- (210)-oriented tetragonal Cd5SSe4 surface (space group #82): ML-r²SCAN ionization potential 6.0 eV
- Al31BN32 (space group P-43m), (100) surface: ML-r²SCAN+rVV10 ionization potential 5.0 eV
- In3GaS4 (space group Pm), (11-1) surface: ML-r²SCAN+rVV10 ionization potential 5.7 eV
- (101)-oriented tetragonal In2PtO4 surface (space group #130): ML-r²SCAN ionization potential 5.1 eV